# A fitted model's guesses for real and hypothetical materials

Calculations on CsRb3InHf2GeSbO12 (P1, #1) with ML-DFT (PBEsol) yield a predicted VBM–CBM gap of 2.69 eV.

Calculations on a film of ZrO2(111) (Fm-3m) on GeSe(100) (Pnma) with ML-r2SCAN+rVV10 with HSE06 band edges yield a VBO (ZrO2 relative to GeSe) of -3.09 eV.

With ML-r2SCAN+rVV10 with HSE06 band edges, we obtain for the Cr(110)/GeS monolayer junction (remark: this method failed a lab check) a Schottky barrier to the conduction band of 1.16 eV.

With ML-r2SCAN meta-GGA, we obtain for the Co3PtP2(112) surface (I41md, #109) a surface energy of 1.59 J m-2.

With ML-r2SCAN meta-GGA, we obtain for Ra4Pt5Cd (C2/m, #12) a bulk modulus B of 54 GPa.

Calculations on a dilute N solute in Cu (Fm-3m) with ML-r2SCAN meta-GGA yield an impurity solution energy relative to its pure element of 2.05 eV.

With ML-r2SCAN meta-GGA, we obtain for the SrSi3O4(10-11) surface (P-62c, #190) an ionization potential (IP) of 4.11 eV.

Calculations on the interface of β-Al0.5In0.25Ga1.25O3 with β-AlxIn1−xGaO3 (x = 0.75), coherently strained to (−201)-oriented β-Al0.75In0.5Ga0.75O3 with an ML model of a dielectric-dependent hybrid + spin-orbit coupling (remark: this method failed a lab check) yield a VBO (β-Al0.5In0.25Ga1.25O3 relative to β-Al0.75In0.25GaO3) of 0.11 eV.

With ML-r2SCAN and r2SCAN+rVV10, we obtain for Al2GeTe (I-42d) a static relative permittivity of 12.3.

Calculations on WRhPt3 (C2/c) with ML-r2SCAN meta-GGA yield a predicted VBM–CBM gap of 0.00 eV.

With ML-DD-RSH-CAM, we obtain for the point defect V_F in trigonal rubidium hexafluorogermanate (remark: further charges may be stable) an acceptor ionization energy (0/1-) of 9.34 eV.

With ML-r2SCAN meta-GGA, we obtain for In3Fe2CoPt3 (P42/mmc) a predicted VBM–CBM gap of 0.00 eV.

With ML-DFT (PBEsol), we obtain for La3Fe2Ge2N3 (Amm2, #38) a bulk modulus B of 126 GPa.

With ML-HSE06 + spin-orbit coupling, we obtain for the interface of In0.4375Ga0.5625P0.875Sb0.125 with GaAs1−xSbx (x = 0.3125), coherently strained to (001)-oriented In0.25Ga0.75As (remark: this method failed a lab check) a VBO (In0.4375Ga0.5625P0.875Sb0.125 relative to GaAs0.6875Sb0.3125) of -0.46 eV.

Calculations on Cu2Co(TaO4)2 (R3, #146) with ML-HSE06 hybrid DFT yield an electronic part of the relative permittivity (ε_el) of 5.01.

Calculations on K3Eu(AsO4)2 (C2/c, #15) (absolute temperature 300 K) with ML-r2SCAN meta-GGA yield a phonon thermal conductivity of the isotopically pure crystal of 1.01 W m⁻¹ K⁻¹.

Calculations on caesium tetrachlorocobaltate (P21212, #18) with ML-r2SCAN meta-GGA yield a r2SCAN-calculated ε_inf of 2.74.

Calculations on the SrAlSn3(100) surface (I4mm, #107) with ML-RPBE yield a RPBE adsorption energy of CO of -0.35 eV.

Calculations on a Tl(0001)/LiTaO3(10−10) stack with ML-r2SCAN+rVV10 with HSE06 band edges yield a Schottky barrier to the conduction band of 1.06 eV.

Calculations on amorphous Ti65Hf18Ta17 oxide with ML-r2SCAN+rVV10 (remark: a learned potential made the glass) yield an E-modulus of 121 GPa.

With ML-r2SCAN meta-GGA, we obtain for a neutral W vacancy in Lu6WO12 (R-3) (W-rich) a ΔE_f of 15.86 eV.

Calculations on a-B0.49C0.36O0.15 (mass density 2.262 g cm⁻³) with ML-r2SCAN+rVV10 (remark: a learned potential made the glass) yield an E-modulus of 225 GPa.

With ML-RPBE, we obtain for the Y4PbInSe2(10-10) surface (P-6m2, #187) a nitrogen adsorption energy calculated with the RPBE functional of -0.96 eV.

Calculations on Sr3CdNiRu8Pb3O28 (I-4m2) with ML-r2SCAN meta-GGA yield a G-modulus of 80 GPa.

With ML-r2SCAN+rVV10, we obtain for ordered BeTe0.8S0.2 (P42212, #94) a bulk modulus B of 64 GPa.

With ML-r2SCAN+rVV10 with HSE06 band edges, we obtain for an Al(100) (Fm-3m) contact on SnO2(100) (P42/mnm), lattice match 2 (remark: this method failed a lab check) a Schottky barrier to the conduction band of -0.61 eV.

With ML-r2SCAN+rVV10 with HSE06 band edges, we obtain for a film of InSe(0001) (P-6m2) on BaMg2As2(0001) (P-3m1) a VBO (InSe relative to BaMg2As2) of -1.22 eV.

With ML-r2SCAN meta-GGA, we obtain for plutonium ditelluride (Fd-3m, #227) a heat of formation of -1.17 eV/atom.

With ML-r2SCAN meta-GGA, we obtain for Li5NCl2 (Immm, #71) a static relative permittivity of 7.5.

Calculations on the point defect In_Zn in Sr2ZnS3 (Pnma, #62) (at the chemical potential limit most favorable to the defect) with ML-r2SCAN with HSE06 band edges (remark: further charges may be stable) yield a defect formation energy at mid-gap of 0.13 eV.

Calculations on the point defect V_As in NaSrAs (P-62m, #189) with ML-r2SCAN with HSE06 band edges (remark: further charges may be stable) yield a (1+/0) thermodynamic transition level above the valence band edge of 1.58 eV.

With ML-r2SCAN+U, we obtain for MgTi8O16 (P1, #1) a hole effective mass of 10.7 m0.